La3Y2Pt2 (C2/m, no. 12); ML-r2SCAN; stiffness coefficient c66 23.9 GPa
LaFeNiSn2 (P4/nmm, no. 129); ML-r2SCAN; interband imaginary permittivity ε″ at 0.75 eV 39.4
RaGeV2O8 (P-3), at 300 K; ML-r2SCAN; median relaxation time τ of the heat carriers 3.15 ps
Mn4Rh2GaSi (P-4m2); ML-r2SCAN; C_abs/V of a small sphere in water (400–700 nm) 11.5 μm²/μm³
HfTiIn2Ir2Al2 (P-4m2); ML-r2SCAN; predicted aV (lowest direct gap) -1.12 eV
V6RhSi (Pm-3); ML-r2SCAN; C_abs/V of a small sphere in water (700–1350 nm) 2.52 μm²/μm³
Sr14La2Mn5GeRh6 (Immm, no. 71); ML-r2SCAN; worst-axis resistivity scaling figure of merit ρ0 × λ 97 ×10⁻¹⁶ Ω m²
HfSnO4 (P2/m); ML-r2SCAN+rVV10 and r2SCAN; m*_pol (electron) 0.53 m_0
RbNa4F5 (C2/m, no. 12); ML-r2SCAN+SOC; SOC-induced conduction-band spin splitting 0.0 meV
Ca2MnGe2IrO12 (P-31c, no. 163); ML-r2SCAN+SOC; r2SCAN-calculated gap including spin-orbit effects 0.41 eV
GaSiCN (P3m1, no. 156); ML-r2SCAN shifted to the HSE06 gap; birefringence (λ = 589 nm) 0.056
BaSc2SnSi (I4mm, no. 107); ML-r2SCAN; lowest plasmon excitation energy 12.0 eV